Machine-learning estimates, not calculations

m-HfO2, Mn_Hf-Y_Hf pair
functional: ML-predicted HSE06
complex binding energy with E_F at the host's own trapped hole's level: 0.24 eV